Estimated by a model fitted to DFT

film of D03 LaMg3(111) on L12 VIr3(100) / ML-r2SCAN+rVV10 / separation work 3.8 J m⁻²
film of CsCl-type NdHg(110) on body-centered tetragonal In(110) / ML-r2SCAN+rVV10 / separation work 1.5 J m⁻²
film of hexagonal MgB2(10-10) on orthorhombic CoB(001) / ML-r2SCAN+rVV10 / separation work 4.9 J m⁻²
film of cubic HfRu(110) on B2 YAg(100) / ML-r2SCAN+rVV10 / separation work 3.1 J m⁻²
film of fcc Au(110) on monoclinic Pd7Se2(001) / ML-r2SCAN+rVV10 / separation work 2.3 J m⁻²
Y(0001) on MoN(0001) (δ-MoN structure) / ML-r2SCAN+rVV10 (remark: this method has passed no lab check, and failed one on pairs that react) / ideal work of separation (W_sep) 4.5 J m⁻²
Pnma LaScO3(100) on P-4m2 AlGaAs2(112) [zincblende (110)] / ML-r2SCAN+rVV10 / separation work 1.6 J m⁻²
film of tetragonal VNi3(001) on tetragonal HfH2(112) / ML-r2SCAN+rVV10 / separation work 3.4 J m⁻²
film of cubic BP(110) on orthorhombic SrCaSi(100) / ML-r2SCAN+rVV10 / separation work 1.1 J m⁻²
F-43m BeSe(110) on P2/c ScTaO4(110) / ML-r2SCAN+rVV10 / separation work 1.4 J m⁻²
Ce(001)/MgWO4(010) / ML-r2SCAN+rVV10 (remark: this method failed a lab check: a work of adhesion's change between two substrates) / ideal work of separation (W_sep) 2 J m⁻²
film of cubic Mg3NF3(100) on monoclinic NdSe2(100) / ML-r2SCAN+rVV10 / separation work 0.9 J m⁻²